Output of a DFT surrogate for possibly hypothetical materials (not first-principles results):

Ba2As2O7 (P-1) by ML-r²SCAN => bulk modulus B0 51.9 GPa
Sc4Al5Ga6Fe3 intermetallic (Amm2) by ML-r²SCAN => bulk modulus B0 97 GPa
Sr4PdZn intermetallic (C2/c) by ML-r²SCAN => plasma frequency ωp 2.29 eV
amorphous Zn49Sn30In21 oxide by ML-r2SCAN+rVV10 (remark: a learned potential made the glass) => formation energy per atom -1.68 eV/atom
potassium thallium uranium bromide (K2TlUBr6) (C2/m) by ML-r2SCAN+U+rVV10 => electron effective mass 1.06 mₑ
amorphous Zn70In17Al13 oxide by ML-r2SCAN+rVV10 (remark: a learned potential made the glass) => mass density 5.49 g/cm^3
W3Au electrode on amorphous alumina by ML-r²SCAN (remark: a learned potential made the glass) => work of separation W_sep without relaxation 1.45 J/m^2
lead (111)/BaO-terminated cubic perovskite-type barium stannate (001) interface by ML-r2SCAN+rVV10 (remark: this method failed a lab check) => W_sep 0.49 J/m^2
barium zirconium vanadium oxide (BaZrV2O8) (P-3m1) by ML-HSE06 => ε_inf 3.43
aluminate sodalite Cd4Al6O12Te by ML-r²SCAN => G 36.7 GPa
P-3m1 PtSe2(0001) on I4/mcm KInTe2(100) by ML-r2SCAN+rVV10 (remark: this method failed a lab check) => W_sep 0.21 J/m^2
Gd3ZrAl7Bi3Pd14 (R-3m) by ML-r²SCAN => estimated E_gap 0.00 eV
niobium monoxide/diamond (110) by ML-r²SCAN => interface energy 3.30 J/m^2
calcium manganese fluoride (CaMnF4) (I41/a) by ML-HSE06 => estimated E_gap 6.12 eV
melt-quenched amorphous Si27.5Ti6.9O59.8N5.9 by ML-HSE06 (remark: a learned potential made the glass) => estimated energy gap including band tails 3.75 eV
ordered YMnSi1.5Ge0.5Pd (I-4m2) by ML-r²SCAN => formation energy per atom -0.77 eV/atom
MgO (Fm-3m), Mg migration by the interstitial mechanism, charge: 3, path: the easiest by ML-r2SCAN on a learned potential's paths => diffusion energy barrier 0.89 eV
lanthanum zinc copper silicide (La2Zn3CuSi4) (P-4m2), (112) slab by ML-r²SCAN => work function Φ 3.90 eV
cubic titanium nickel tin (110)/cubic silicon (100) interface, lattice match 3 by ML-r2SCAN+rVV10 (remark: this method failed a lab check) => W_sep 2.70 J/m^2
platinum scandium indium telluride (Pt2ScInTe5) (P-3m1) by ML-r2SCAN+rVV10 => bulk modulus B0 41.0 GPa
monolayer h-BN on Ir(111) by ML-r2SCAN+rVV10 => ideal work of separation (unrelaxed) 0.44 J/m^2
SrVO3/germanium (111) by ML-r²SCAN => interface energy -0.10 J/m^2
Al0.4375Ga0.5625As0.9375Sb0.0625/InAlAs (In content 43.75%) interface, (001) orientation, at the in-plane lattice constant of InP by ML-HSE06 + spin-orbit coupling (remark: this method failed a lab check) => conduction band lineup (In0.4375Al0.5625As measured from Al0.4375Ga0.5625As0.9375Sb0.0625) -0.02 eV
ordered Nb7Cu2Se1.5S2.5 (Fddd) by ML-r²SCAN => G 55 GPa